Machine-learning estimates, not calculations

According to surrogate HSE06, the P-C pair (P_O–C_i) in rock-salt magnesium oxide (remark: shallow levels aren't counted) has a charge-state transition level (5+/4+) referenced to the VBM of 0.24 eV.
According to ML-predicted HSE06, the F-Pt pair (F_C–Pt_C) in 4H-silicon carbide (remark: shallow levels aren't counted) has a charge-state transition level (+/0) referenced to the VBM of 1.91 eV.
At the surrogate HSE06 level, the Mo-F pair (Mo_Y–F_i) in cubic yttrium oxide (remark: shallow levels aren't counted) shows a charge-state transition level (0/−) referenced to the VBM of 4.25 eV.
According to ML-estimated HSE06, the Mo-P pair (Mo_Al–P_Al) in θ-alumina (remark: shallow levels aren't counted) has a charge-state transition level (4+/3+) referenced to the VBM of 1.12 eV.
At the ML-HSE06 level, the P-Cu pair (P_Si–Cu_i) in alpha-quartz silica (P3_221, no. 154) (remark: shallow levels aren't counted) shows a charge-state transition level (2+/0) referenced to the VBM of 3.85 eV.
According to ML-estimated HSE06, Cu on Ga's site next to Cu on Ga's site in β-Ga2O3 (C2/m) (remark: shallow levels aren't counted) has a charge-state transition level (−/2−) referenced to the VBM of 2.22 eV.
At the surrogate HSE06 level, the Al-Mn pair (Al_In–Mn_i) in zinc-blende indium phosphide (F-43m, no. 216) (remark: shallow levels aren't counted) shows a charge-state transition level (+/0) referenced to the VBM of 1.03 eV.
According to estimated HSE06, the In-Sn pair (In_Hf–Sn_Hf) in o-hafnium oxide (Pca2_1, no. 29) (remark: shallow levels aren't counted) has a charge-state transition level (−/3−) referenced to the VBM of 4.77 eV.
According to ML-estimated HSE06, the Ge-Sn pair (Ge_Al–Sn_Al) in wurtzite aluminum nitride (remark: shallow levels aren't counted) has a charge-state transition level (2+/0) referenced to the VBM of 3.91 eV.
According to surrogate HSE06, the Sr-Cr pair (Sr_Zr–Cr_i) in monoclinic zirconia (P2_1/c, no. 14) (remark: shallow levels aren't counted) has a charge-state transition level (−/2−) referenced to the VBM of 4.36 eV.
At the estimated HSE06 level, the C-O pair (C_i–O_i) in diamond (carbon) (remark: shallow levels aren't counted) shows a charge-state transition level (+/0) referenced to the VBM of 1.23 eV.
At the ML-estimated HSE06 level, Mn in an interstitial position neighboring Zn-site K in zinc blende ZnSe (F-43m) (remark: shallow levels aren't counted) shows a charge-state transition level (2+/+) referenced to the VBM of 0.48 eV.
According to ML-predicted HSE06, the H-Sr pair (H_Si–Sr_Si) in diamond cubic silicon (Fd-3m, no. 227) (remark: shallow levels aren't counted) has a charge-state transition level (0/−) referenced to the VBM of 0.62 eV.
At the ML-HSE06 level, the Ag-Re pair (Ag_Si–Re_Hf) in zircon-type hafnium silicate (remark: shallow levels aren't counted) shows a charge-state transition level (3+/2+) referenced to the VBM of 0.19 eV.
At the ML-predicted HSE06 level, Nb on Ti's site next to interstitial Cr in rutile TiO2 (P42/mnm) (remark: shallow levels aren't counted) shows a charge-state transition level (2+/+) referenced to the VBM of 2.91 eV.
According to surrogate HSE06, the Li-vacancy pair (Li_Ca–V_Ca) in fluorite calcium fluoride (remark: shallow levels aren't counted) has a charge-state transition level (−/2−) referenced to the VBM of 2.32 eV.